To the reader: each result here is what a machine-learned model estimates the named functional would give, not a calculation or measurement. Some random noise has been added.

The short answer is that the surrogate r2SCAN+rVV10 relaxed adhesion energy (work per area to split the interface, minimized over which surface keeps the impurity) for Au(111) deposited over 3.5e14 B atoms per square centimetre on C40-type TaSi2(11-21) (remark: this method has passed no lab check, and failed one on pairs that react) is 2.4 J/m².
For Os(0001) on B-type pentoxide-type Nb2O5(111) with 4.0 atoms of B per square nanometre trapped beneath the film (remark: this method failed a lab check: a work of adhesion's change between two substrates), we find the surrogate r2SCAN+rVV10 relaxed film-substrate work of separation to be 1.9 J/m².
For Sr(111) on N-terminated ε-Fe2N-type Ta2N(-12-11) with 11.8 atoms/nm² of S where the two meet (remark: not checked against measurements), the work of separation (relaxed separated slabs minus the joined interface, per unit area, with the impurity on its preferred side) expected from surrogate r2SCAN is 1.1 J/m².
Using surrogate r2SCAN+rVV10, we find that the relaxed separation energy per unit area for Au(111) deposited over 6.3 atoms of Cl per square nanometre on Pt-terminated delafossite-type PtCoO2(0001) (remark: this method has passed no lab check, and failed one on pairs that react) is about 0.3 J/m².
Result for Pt(001) deposited over 13.6 B atoms per square nanometre on zircon-type HfSiO4(100) (remark: not checked against measurements), surrogate r2SCAN level, interfacial work of separation (both surfaces relaxed, impurity retained by the one that binds it more strongly): 1.1 J/m².
Next is the interface between NiAl(110) and rock salt-type VC(001) containing C at 3/4 monolayer coverage (remark: this method has passed no lab check, and failed one on pairs that react), where surrogate r2SCAN+rVV10 puts the relaxed work of adhesion at about 1.5 J/m².
